Learned estimates of DFT results for possibly hypothetical materials.

1. O9 S2 Te1 in P-1, #2: ML-r2SCAN meta-GGA electronic permittivity by r2SCAN 3.13
2. Zn29AuN7O14F10 in P21/m: ML-r2SCAN meta-GGA bulk modulus 117 GPa
3. ordered Na1.5Li0.5TiO3 in C2/m, #12: ML-r2SCAN meta-GGA mean electron mass 3.3 m_e
4. Zr3H11C10BrN4O18 in P-1: ML-r2SCAN+rVV10 mean electron mass 9.1 m_e
5. junction between BaGe0.5Ti0.5O3 and CaTi0.5Hf0.5O3, (001) orientation, at the in-plane lattice constant of SrTiO3: an ML model of a dielectric-dependent hybrid+SOC (remark: this method failed a lab check) hole barrier from the first layer into the second 0.26 eV
6. Cu3 Hg1 Rb1 S7 Si2 (0 1 0) in Cc, #9: ML-r2SCAN meta-GGA ionization energy 4.67 eV
7. amorphous La46Ni36Pd11Hf7 oxide: ML-r2SCAN+rVV10 (remark: a learned potential made the glass) density 6.57 g/cm³
8. Cl6 Rh1 Y1 in R-3, #148: ML-r2SCAN meta-GGA hole mass 4.9 m_e